These calculated values have been blurred a little, so none is exact.

According to approximate hybrid DFT (HSE06), the pairing energy for neutral pair from neutral constituents (positive means attraction) for a substitutional Ge dopant complexed with a substitutional Si dopant in diamond (C) equals -2.8 eV.
If you need the pairing energy for neutral pair from neutral constituents (positive means attraction) for Mg on the Zr site complexed with Mg on the Zr site in monoclinic ZrO₂ (remark: the host may rearrange around Mg_Zr–Mg_Zr(0)), approximate hybrid DFT (HSE06) gives 0.62 eV.
In the case of a Ga-vacancy complex in Si, the pairing energy for neutral pair from neutral constituents (positive means attraction) from approximate hybrid DFT (HSE06) is about 1.55 eV.
With exchange and correlation described by approximate hybrid DFT (HSE06), the pairing energy for neutral pair from neutral constituents (positive means attraction) for P on the N site complexed with Li in an interstitial position in GaN is 0.45 eV.
Method: approximate hybrid DFT (HSE06); property: pairing energy for neutral pair from neutral constituents (positive means attraction); structure: a substitutional Sb dopant complexed with N in an interstitial position in Si; value: 1.38 eV.
Q: What is the approximate hybrid DFT (HSE06) pairing energy for neutral pair from neutral constituents (positive means attraction) for a cadmium–tellurium divacancy in CdTe? A: about 3.08 eV.
[approximate hybrid DFT (HSE06)] The pairing energy for neutral pair from neutral constituents (positive means attraction) for B on the Ge site complexed with Ga on the Si site in zinc-blende SiGe (atomically ordered alloy) is about -0.8 eV.
The pairing energy for neutral pair from neutral constituents (positive means attraction) that approximate hybrid DFT (HSE06) assigns to Mg on Al's site next to a vacancy of Al in wurtzite AlN (P63mc) (remark: Mg_Al–v_Al can rearrange into a lower defect; v_Al can rearrange into a lower defect) is about 1.05 eV.
The approximate hybrid DFT (HSE06) data give the pairing energy for neutral pair from neutral constituents (positive means attraction) for F on O's site next to Sc on Zr's site in monoclinic ZrO2 (P21/c) as 5.18 eV.
Q: What is the approximate hybrid DFT (HSE06) pairing energy for neutral pair from neutral constituents (positive means attraction) for a vacancy of Hf next to a vacancy of O in monoclinic HfO2 (P21/c) (remark: the host may rearrange around v_Hf–v_O(0); the host may rearrange around v_Hf(0))? A: 6.67 eV.
Approximate hybrid DFT (HSE06) predicts the pairing energy for neutral pair from neutral constituents (positive means attraction) for B on C's site next to Ga on Si's site in 4H-SiC (P63mc) to be 1.2 eV.
For P on the C site complexed with N in an interstitial position in 4H-SiC (remark: N_i can rearrange into a lower defect), the pairing energy for neutral pair from neutral constituents (positive means attraction) at the approximate hybrid DFT (HSE06) level of theory is 1.4 eV.
For a system consisting of Si on the As site complexed with an As monovacancy in GaAs (remark: v_As can rearrange into a lower defect), the approximate hybrid DFT (HSE06) pairing energy for neutral pair from neutral constituents (positive means attraction) is 1.5 eV.
